{"compound": "C2/c BiVO4(010) on Cmc21 Zn2PN3(100)", "method": "ML-r2SCAN+rVV10 with HSE06 band edges", "VBO (BiVO4 relative to Zn2PN3) [eV]": -0.8}
{"compound": "film of tetragonal LaCuOSe(100) on kesterite Cu2ZnSnS4(100)", "method": "ML-r2SCAN+rVV10 with HSE06 band edges", "VBO (LaCuOSe relative to Cu2ZnSnS4) [eV]": 0.5}
{"compound": "film of InSe(0001) (P-6m2) on cubic HfO2(111)", "method": "ML-r2SCAN+rVV10 with HSE06 band edges", "VBO (InSe relative to HfO2) [eV]": 2.1}
{"compound": "film of α-SrBr2(001) on tetragonal Nd2O2Te(101)", "method": "ML-r2SCAN+rVV10 with HSE06 band edges", "remark": "4f levels left out", "VBO (SrBr2 relative to Nd2O2Te) [eV]": -2.5}
{"compound": "R-3m RbLaO2(10-14) on I41/a NbO2(100)", "method": "ML-r2SCAN+rVV10 with HSE06 band edges", "VBO (RbLaO2 relative to NbO2) [eV]": -1.7}
{"compound": "film of cubic InAs(111)A on rhombohedral InGaZnO4(11-20), lattice match 2", "method": "ML-r2SCAN+rVV10 with HSE06 band edges", "VBO (InAs relative to InGaZnO4) [eV]": 2.4}
{"compound": "film of rhombohedral Ba3As2O8(0001) on tetragonal CuInSe2(110)", "method": "ML-r2SCAN+rVV10 with HSE06 band edges", "VBO (Ba3As2O8 relative to CuInSe2) [eV]": -2.3}
{"compound": "film of cubic Ca3SnO(110) on trigonal AgScSe2(10-10), lattice match 2", "method": "ML-r2SCAN+rVV10 with HSE06 band edges", "VBO (Ca3SnO relative to AgScSe2) [eV]": 1.4}